Rough figures, taken from calculations and perturbed at random

approximate HSE06 run on α-Al2O3, C_O-Y_Al complex finished: binding energy (attraction positive) for C_O(+1) + Y_Al(0) → C_O–Y_Al(+1) = 0.44 eV
approximate HSE06 run on 4H-SiC (P63mc), B_C-Si_C complex finished: binding energy of the pair in charge state 0 = 0.79 eV
approximate HSE06 run on monoclinic HfO2 (P21/c), interstitial H next to interstitial O finished: fixed-charge binding energy for H_i(+1) + O_i(-2) → H_i–O_i(-1) = 1.35 eV
approximate HSE06 run on wurtzite GaN, Al_Ga-Ge_Ga pair finished: binding energy (positive if they attract) (Fermi level at the valence band's top) = -0.23 eV
approximate HSE06 run on zinc-blende GaAs, nearest-neighbor pair of Sn on the Ga site and Ga on the As site (remark: Ga_As–Sn_Ga(+1) can rearrange into a lower defect) finished: binding energy for E_F pinned at the valence band's top = 0.61 eV
approximate HSE06 run on beta-Ga2O3 (C2/m), substitutional N on the O site as a nearest neighbour of the Al-on-Ga substitution finished: E_B (neutral) = -0.22 eV
approximate HSE06 run on Hf0.5Zr0.5O2 in hafnia's polar orthorhombic form, with Hf and Zr in alternate (001) planes, Sr substituting for Hf next to W in place of one Hf atom (remark: some electrons of Sr_Hf–W_Hf(-5) may be the host's own; Sr_Hf–W_Hf(-5) may not be converged; some electrons of W_Hf(-3) may be the host's own) finished: binding energy associated with Sr_Hf(-2) + W_Hf(-3) → Sr_Hf–W_Hf(-5) = -0.38 eV